Learned estimates of DFT results for materials that may not exist:

Q: What does ML-r2SCAN with hybrid band edges give for amorphous La₀.₈Y₀.₂O₁.₅ on top of gallium nitride (remark: a learned potential made the glass; this method failed a lab check)?
A: The conduction band discontinuity (La₀.₈Y₀.₂O₁.₅ relative to GaN) is 1.65 eV.

Q: What does ML-r2SCAN with hybrid band edges give for amorphous Mg₀.₈Be₀.₂O on top of monolayer tungsten disulfide (remark: a learned potential made the glass; this method failed a lab check)?
A: The conduction band discontinuity (Mg₀.₈Be₀.₂O₁ relative to WS₂) is 2.94 eV.

Q: What does ML-r2SCAN with hybrid band edges give for amorphous Sc₀.₈Al₀.₂O₁.₅ on top of germanium (remark: a learned potential made the glass; this method failed a lab check)?
A: The conduction band discontinuity (Sc₀.₈Al₀.₂O₁.₅ relative to Ge) is 2.78 eV.

Q: What does ML-r2SCAN with hybrid band edges give for amorphous P₀.₆Sr₀.₄O₁.₃ on top of monolayer tungsten diselenide (remark: a learned potential made the glass; this method failed a lab check)?
A: The conduction band discontinuity (P₀.₆Sr₀.₄O₁.₃ relative to WSe₂) is 3.01 eV.

Q: What does ML-r2SCAN with hybrid band edges give for amorphous In0.8Ga0.2O1.5 on GaN (remark: a learned potential made the glass; this method failed a lab check)?
A: The conduction band discontinuity (In₀.₈Ga₀.₂O₁.₅ relative to GaN) is -1.42 eV.

Task: estimate the ML-r2SCAN with hybrid band edges result for amorphous NbYO4 on GaAs (remark: a learned potential made the glass; this method failed a lab check).
Answer: conduction band discontinuity (NbYO₄ relative to GaAs) 1.12 eV

Q: What does ML-r2SCAN with hybrid band edges give for amorphous Si₀.₈Hf₀.₂O₂ on top of silicon (remark: a learned potential made the glass; this method failed a lab check)?
A: The conduction band discontinuity (Si₀.₈Hf₀.₂O₂ relative to Si) is 2.69 eV.

Task: estimate the ML-r2SCAN with hybrid band edges result for amorphous Sc₀.₈Ti₀.₂O₁.₆ on top of 4H-SiC (remark: a learned potential made the glass; this method failed a lab check).
Answer: conduction band discontinuity (Sc₀.₈Ti₀.₂O₁.₆ relative to 4H-SiC) 0.18 eV

Q: What does ML-r2SCAN with hybrid band edges give for amorphous Be₀.₆Zr₀.₄O₁.₄ on top of monolayer molybdenum diselenide (remark: a learned potential made the glass; this method failed a lab check)?
A: The conduction band discontinuity (Be₀.₆Zr₀.₄O₁.₄ relative to MoSe₂) is 2.20 eV.

Task: estimate the ML-r2SCAN with hybrid band edges result for amorphous Ge0.9Hf0.1O1.22N0.52 on InP (remark: a learned potential made the glass; this method failed a lab check).
Answer: conduction band discontinuity (Ge₀.₉Hf₀.₁O₁.₂₂N₀.₅₂ relative to InP) 1.37 eV

Task: estimate the ML-r2SCAN with hybrid band edges result for amorphous Sc0.7Si0.3O1.65 on SiGe3 (remark: a learned potential made the glass; this method failed a lab check).
Answer: conduction band discontinuity (Sc₀.₇Si₀.₃O₁.₆₅ relative to SiGe₃) 2.80 eV

Task: estimate the ML-r2SCAN with hybrid band edges result for amorphous Zr₀.₇Ho₀.₃O₁.₈₅ on top of gallium nitride (remark: a learned potential made the glass; this method failed a lab check; 4f levels left out).
Answer: conduction band discontinuity (Zr₀.₇Ho₀.₃O₁.₈₅ relative to GaN) 1.40 eV

Q: What does ML-r2SCAN with hybrid band edges give for amorphous Y₀.₆Dy₀.₄O₁.₂₉Sb₀.₁₄ on top of gallium nitride (remark: a learned potential made the glass; this method failed a lab check; 4f levels left out)?
A: The conduction band discontinuity (Y₀.₆Dy₀.₄O₁.₂₉Sb₀.₁₄ relative to GaN) is 1.12 eV.

Q: What does ML-r2SCAN with hybrid band edges give for amorphous Ca₀.₆Hf₀.₄O₁.₄ on top of germanium (remark: a learned potential made the glass; this method failed a lab check)?
A: The conduction band discontinuity (Ca₀.₆Hf₀.₄O₁.₄ relative to Ge) is 2.65 eV.

Q: What does ML-r2SCAN with hybrid band edges give for amorphous Zr2Nd2O7 on 4H-SiC (remark: a learned potential made the glass; this method failed a lab check; 4f levels left out)?
A: The conduction band discontinuity (Zr₂Nd₂O₇ relative to 4H-SiC) is 0.23 eV.

Q: What does ML-r2SCAN with hybrid band edges give for amorphous Pr₀.₉Zr₀.₁O₁.₅₅ on top of 4H-SiC (remark: a learned potential made the glass; this method failed a lab check; 4f levels left out)?
A: The conduction band discontinuity (Pr₀.₉Zr₀.₁O₁.₅₅ relative to 4H-SiC) is -0.10 eV.

Q: What does ML-r2SCAN with hybrid band edges give for amorphous SiO2 on In2AsP (remark: a learned potential made the glass; this method failed a lab check)?
A: The conduction band discontinuity (SiO₂ relative to In₂AsP) is 4.77 eV.

Q: What does ML-r2SCAN with hybrid band edges give for amorphous Lu₀.₈Zn₀.₂O₁.₄ on top of InAlAs₂ (remark: a learned potential made the glass; this method failed a lab check)?
A: The conduction band discontinuity (Lu₀.₈Zn₀.₂O₁.₄ relative to InAlAs₂) is 1.24 eV.

Task: estimate the ML-r2SCAN with hybrid band edges result for amorphous Ti₀.₈Ga₀.₂O₁.₉ on top of InGaP₂ (remark: a learned potential made the glass; this method failed a lab check).
Answer: conduction band discontinuity (Ti₀.₈Ga₀.₂O₁.₉ relative to InGaP₂) 0.74 eV

Task: estimate the ML-r2SCAN with hybrid band edges result for amorphous Si0.7Al0.3O1.59N0.18 on 4H-SiC (remark: a learned potential made the glass; this method failed a lab check).
Answer: conduction band discontinuity (Si₀.₇Al₀.₃O₁.₅₉N₀.₁₈ relative to 4H-SiC) 2.25 eV

Q: What does ML-r2SCAN with hybrid band edges give for amorphous Si₀.₆Tb₀.₄O₁.₈ on top of silicon (remark: a learned potential made the glass; this method failed a lab check; 4f levels left out)?
A: The conduction band discontinuity (Si₀.₆Tb₀.₄O₁.₈ relative to Si) is 2.24 eV.

Q: What does ML-r2SCAN with hybrid band edges give for amorphous Si₀.₇Al₀.₃O₁.₈₅ on top of monolayer tungsten diselenide (remark: a learned potential made the glass; this method failed a lab check)?
A: The conduction band discontinuity (Si₀.₇Al₀.₃O₁.₈₅ relative to WSe₂) is 1.98 eV.

Q: What does ML-r2SCAN with hybrid band edges give for amorphous Y₀.₇Ti₀.₃O₁.₆₅ on top of monolayer tungsten diselenide (remark: a learned potential made the glass; this method failed a lab check)?
A: The conduction band discontinuity (Y₀.₇Ti₀.₃O₁.₆₅ relative to WSe₂) is 2.10 eV.

Q: What does ML-r2SCAN with hybrid band edges give for amorphous Ti₀.₉Mg₀.₁O₁.₉ on top of monolayer molybdenum ditelluride (remark: a learned potential made the glass; this method failed a lab check)?
A: The conduction band discontinuity (Ti₀.₉Mg₀.₁O₁.₉ relative to MoTe₂) is 0.01 eV.